Learned estimates of DFT results for real and hypothetical materials (not simulated directly).

ML-r²SCAN+rVV10 shifted to the HSE06 gap run on YSbS3 (R3m, #160) finished: estimated absorption onset relative to the band gap = 0.127 eV
ML-r²SCAN run on V6GaAl2 (P-1) finished: mean-field ordering temperature = 346 K
ML-r²SCAN+U run on K3FeAs2O8 (C2/c, #15), 300 K finished: four-phonon percentage of the total scattering rate of heat-carrying phonons = 23.3
ML-r²SCAN run on Ca6Sc4NiPb2 (P-62m) finished: reflectance at the dip minimum = 41.3 %